ML-r2SCAN+rVV10 gives a film of B2 ErMg(110) on cubic ScAl3(110) (remark: this method failed a lab check) an ideal work of separation of 2.43 J/m².

ML-r2SCAN+rVV10 predicts that a film of L10 NbIr(110) on α-ThSiO4(100) (remark: this method failed a lab check) has an ideal work of separation of 1.73 J/m².

ML-r2SCAN+rVV10 gives a film of rhombohedral Al2O3(0001) on rhombohedral Ni3C(01-12) (remark: this method failed a lab check) an ideal work of separation of 2.12 J/m².

ML-r2SCAN+rVV10 predicts that a film of tetragonal TaAs(001) on monoclinic Ba2Bi2O5(100) (remark: this method failed a lab check) has an ideal work of separation of 2.58 J/m².

ML-r2SCAN+rVV10 gives a film of bcc Li(100) on tetragonal NbP(001) (remark: this method failed a lab check) an ideal work of separation of 2.43 J/m².

ML-r2SCAN+rVV10 gives a film of CsCl-type PrHg(100) on fcc Cu(111), lattice match 2 (remark: this method failed a lab check) an ideal work of separation of 2.64 J/m².

ML-r2SCAN+rVV10 predicts that P63/mmc WB2(0001) on I41md NbP(001) (remark: this method failed a lab check) has an ideal work of separation of 5.53 J/m².

ML-r2SCAN+rVV10 predicts that R-3m Ba3As2O8(01-15) on I41/amd YSi2(001) (remark: this method failed a lab check) has an ideal work of separation of 0.91 J/m².

ML-r2SCAN+rVV10 predicts that Pn-3m Cu2O(110) on F-43m AlAs(110) (remark: this method failed a lab check) has an ideal work of separation of 1.56 J/m².

ML-r2SCAN+rVV10 predicts that a film of B2 YAg(110) on hexagonal MoSe2(0001), lattice match 2 (remark: this method failed a lab check) has an ideal work of separation of 1.06 J/m².

ML-r2SCAN+rVV10 gives a film of tetragonal Nb3Si2(111) on tetragonal BaNb7O9(001) (remark: this method failed a lab check) an ideal work of separation of 1.84 J/m².

ML-r2SCAN+rVV10 gives a film of cubic RbF(100) on rhombohedral CdCl2(0001), lattice match 2 (remark: this method failed a lab check) an ideal work of separation of 0.15 J/m².